# ML estimates for real and hypothetical materials

According to ML-r2SCAN, NiMn2S4 in Fd-3m has a spin polarisation of current of 98 %.

According to ML-r2SCAN+rVV10, Ta₂Ni(110) [I4/mcm] on a TiN(100) [Fm3̄m] substrate, lattice match 2 has a contact potential of 1.16 eV.

At the ML-HSE06 level, FeKPo₂ in C2/c, monoclinic shows a birefringence of 0.652.

At the ML-r2SCAN level, CuCoTi₂ in P4/mmm, tetragonal shows an interband ε2 (1.5 eV) of 16.7.